# A fitted model's guesses for known or invented materials (not calculations)

Within ML-r2SCAN+rVV10, Nb/Ba-doped ZrO2 glass (11 cation % Nb and 9 cation % Ba) (remark: a learned potential made the glass) is found to have an E of 118 GPa. monolayer PdS2 on Ir(110) was studied in ML-r2SCAN+rVV10, where its energy per unit area to separate the interface into unrelaxed slabs equals 2.65 J/m².